Estimates from a network trained on simulations for known or invented materials.

[ML-DFT-r2SCAN] Ti4Rh2Pd3 (C2/m): plasma energy = 2.68 eV
[ML-r2SCAN and r2SCAN+rVV10] GdNF6 (Pccn): optical permittivity ε_opt = 2.25
[ML-DFT-r2SCAN] La2Ni3 on Si(110), with segregated Sb: specific interfacial energy = -1.21 J/m^2
[ML-DFT-r2SCAN] Mg5Ge4 (P4mm), (111)-oriented surface: vacuum work function = 3.86 eV
[ML-r2SCAN+rVV10] Cd6InAs4I3 (I-4m2), (001)-oriented surface: VBM depth below vacuum = 5.58 eV
[ML-DFT-HSE06] Na16CuSn7Pb8F48 (R3): estimated bandgap = 2.96 eV
[ML-r2SCAN+rVV10 on a learned potential's paths] BaPbSn (P3m1), Pb migration by the vacancy mechanism, charge: 2, path: the easiest: migration energy = 1.27 eV
[ML-DFT-r2SCAN] Cu4Zn5Si (C2/m): heat of formation = -0.02 eV per atom
[ML-r2SCAN+rVV10] MgHgS2 (P3m1), for T = 300 K: isotope-pure lattice thermal conductivity (LTC) = 2.98 W/mK
[ML-DFT-r2SCAN] RaBaWO5 (C2/m), (20-3) surface, from the bulk band edges: VBM depth below vacuum = 5.50 eV
[ML-DFT-r2SCAN] amorphous La71Ga25Y4 oxynitride with 27% N (remark: a learned potential made the glass): estimated energy gap including band tails = 2.59 eV
[ML-DFT-r2SCAN] Mg2Al2Ge3 (P3121): bulk elastic modulus = 63 GPa
[ML-r2SCAN+rVV10 with HSE06 band edges] Lu4Te3S3 (R3m), vacancy on the S sublattice, in the growth limit that most favours this defect (remark: further charges may be stable): defect formation energy with E_F halfway between the VBM and CBM = 1.43 eV
[ML-r2SCAN+rVV10] bilayer PbAs2Te4 (remark: this method failed a lab check): work of adhesion = 0.342 J/m^2
[ML-r2SCAN+rVV10] bilayer Mg2Tl2Se5 (remark: this method failed a lab check): work of adhesion = 0.284 J/m^2
[ML-r2SCAN+rVV10] CsCu2I2Cl (P21/m): estimated bandgap = 2.43 eV
[ML-PBEsol with spin–orbit coupling] Ba2Y3Sn4Pd3 (Cmcm): intrinsic resistivity at 300 K = 73 μΩ·cm
[ML-r2SCAN+rVV10] Zn4Cd4Te3S5 (Pmm2) (remark: without LO-TO splitting): highest optical phonon frequency at Γ = 312 1/cm
[ML-HSE06 with spin–orbit coupling] In0.9375Al0.0625As0.6875Sb0.3125/In0.8125Al0.1875As0.75Sb0.25 on GaSb(001) (remark: this method failed a lab check): CBO (second layer relative to the first layer) = 0.12 eV
[ML-DFT-r2SCAN] Ti5ON4 (Immm): estimated bandgap = 0.00 eV
[ML-r2SCAN with HSE06 band edges] Si(111)/ErGa3 interface (remark: this method failed a lab check; 4f levels left out): φ_Bn = 0.38 eV
[ML-DFT-HSE06] Ta3SBr7 (Cm): estimated bandgap = 1.54 eV
[ML-DFT-r2SCAN] Pb5ZnGa6S15 (Ama2) (remark: without LO-TO splitting): highest optical phonon frequency at Γ = 390 1/cm
[ML-DFT-r2SCAN] NbAsGe (F-43m): estimated bandgap = 0.00 eV
[ML-r2SCAN, quasi-harmonic to first order] ZnAl2S4 (zinc thioaluminate) (I-4): α_V/3 at 300 K (r2SCAN) = 7.0 ppm/K
[ML-DFT-r2SCAN] CuGeF6 (P-31c): heat of formation = -2.30 eV per atom
[ML-HSE06 with spin–orbit coupling] AlAs/GaP on GaAs(001) (remark: this method failed a lab check): CBO (second layer relative to the first layer) = -0.07 eV
[ML-r2SCAN+rVV10 with HSE06 band edges] I4/mcm Nb5Si3(110) on P4/mbm RbAlF4(100), fit 2 (remark: this method failed a lab check): φ_Bn = 2.18 eV
[ML-DFT-r2SCAN] Ti2Pd2AlBi (I-42d): estimated bandgap = 0.53 eV
[ML-r2SCAN+rVV10 with HSE06 band edges] orthorhombic BaB2Se6(001)/marcasite-type OsSb2(010) interface: VBO (film relative to the substrate) = -0.48 eV
[ML-DFT-r2SCAN] Nd2Ge2O7 (Fd-3m), (211) surface: γ_surf = 1.40 J/m^2
[ML-r2SCAN+rVV10 with HSE06 band edges] Fm-3m Ar(100) on Fm-3m Rb2PtCl6(111): VBO (film relative to the substrate) = -3.54 eV